ML estimates (not first-principles results).

ML-r2SCAN meta-GGA predicts that RhAuSn4 [P4/mmm] has an interband ε2 at 5 eV of 7.03. ML-HSE06 hybrid DFT gives Bi(TeO3)I [P21/c] an estimated band-gap energy (incl. SOC) of 2.76 eV.